{"formula": "Ag2VO2(AsO4)", "sg": "C2/m", "case": "(10-1)-oriented surface, from the bulk band edges", "xc": "ML-r2SCAN", "E_vac − E_VBM [eV]": 6.82}
{"formula": "RaSn2O5", "sg": "Pnma", "case": "(010)-oriented surface, from the bulk band edges", "xc": "ML-HSE06", "E_vac − E_VBM [eV]": 6.78}
{"formula": "Zr3CrO5(OH)3", "sg": "P2_1/m", "case": "(101)-oriented surface, from the bulk band edges", "xc": "ML-HSE06", "E_vac − E_VBM [eV]": 6.08}
{"formula": "La3MgZn3HgAs16", "sg": "C2", "case": "(11-1)-oriented surface, from the bulk band edges", "xc": "ML-r2SCAN", "E_vac − E_VBM [eV]": 4.77}
{"formula": "Ba4KAuO6", "sg": "Cmcm", "case": "(010)-oriented surface, from the bulk band edges", "xc": "ML-r2SCAN", "E_vac − E_VBM [eV]": 2.95}
{"formula": "Mg2TaO4", "sg": "Pnnm", "case": "(011) surface, from the bulk band edges", "xc": "ML-r2SCAN", "E_vac − E_VBM [eV]": 3.14}
{"formula": "ZnAuF6", "sg": "R-3", "case": "(01-12) surface, from the bulk band edges", "xc": "ML-HSE06", "E_vac − E_VBM [eV]": 9.87}
{"formula": "Cu3ZnO4", "sg": "P-43m", "case": "(100)-oriented surface, from the bulk band edges", "xc": "ML-r2SCAN", "E_vac − E_VBM [eV]": 4.80}
{"formula": "CaMgSeS", "sg": "R3m", "case": "(01-15)-oriented surface, from the bulk band edges", "xc": "ML-r2SCAN+rVV10", "E_vac − E_VBM [eV]": 5.10}
{"formula": "Y2NbO5", "sg": "P2_12_12_1", "case": "(001)-oriented surface, from the bulk band edges", "xc": "ML-r2SCAN", "E_vac − E_VBM [eV]": 3.51}
{"formula": "K4BeSb2", "sg": "C2/m", "case": "(001)-oriented surface, from the bulk band edges", "xc": "ML-r2SCAN", "E_vac − E_VBM [eV]": 2.38}
{"formula": "C11H10N2O", "sg": "Cc", "case": "(010)-oriented surface, from the bulk band edges", "xc": "ML-HSE06", "E_vac − E_VBM [eV]": 5.78}
{"formula": "Ra2CdWCO8", "sg": "I4/m", "case": "(001)-oriented surface, from the bulk band edges", "xc": "ML-r2SCAN", "E_vac − E_VBM [eV]": 5.75}
{"formula": "Y2UO6", "sg": "I-42m", "case": "(110)-oriented surface, from the bulk band edges", "xc": "ML-HSE06", "E_vac − E_VBM [eV]": 7.01}
{"formula": "Pb(CO3)2", "sg": "R-3", "case": "(10-10)-oriented surface, from the bulk band edges", "xc": "ML-r2SCAN", "E_vac − E_VBM [eV]": 8.75}
{"formula": "Al3SbTe3", "sg": "R3m", "case": "(11-26)-oriented surface, from the bulk band edges", "xc": "ML-HSE06", "E_vac − E_VBM [eV]": 5.57}
{"formula": "K4Co2O5", "sg": "P2_1/c", "case": "(010)-oriented surface, from the bulk band edges", "xc": "ML-r2SCAN+U", "E_vac − E_VBM [eV]": 3.67}
{"formula": "K3YSe3", "sg": "C2221", "case": "(101) surface, from the bulk band edges", "xc": "ML-r2SCAN+rVV10", "E_vac − E_VBM [eV]": 4.14}
{"formula": "spinel CaCr2O4", "case": "(100)-oriented surface, from the bulk band edges", "xc": "ML-HSE06", "E_vac − E_VBM [eV]": 5.80}
{"formula": "PbSiS3", "sg": "P2_1/c", "case": "(100)-oriented surface, from the bulk band edges", "xc": "ML-HSE06", "E_vac − E_VBM [eV]": 6.20}
{"formula": "Hf2SeS3", "sg": "C2/m", "case": "(20-1) surface, from the bulk band edges", "xc": "ML-r2SCAN+rVV10", "E_vac − E_VBM [eV]": 6.30}
{"formula": "CuInZrS3", "sg": "P21/m", "case": "(10-2) surface, from the bulk band edges", "xc": "ML-r2SCAN+rVV10", "E_vac − E_VBM [eV]": 4.73}
{"formula": "Ba2Yb(BO3)2F", "sg": "P2_1/m", "case": "(101)-oriented surface, from the bulk band edges", "xc": "ML-r2SCAN", "E_vac − E_VBM [eV]": 4.78}
{"formula": "ordered YSe1.75S0.25", "sg": "P1", "case": "(-431)-oriented surface, from the bulk band edges", "xc": "ML-HSE06", "E_vac − E_VBM [eV]": 5.02}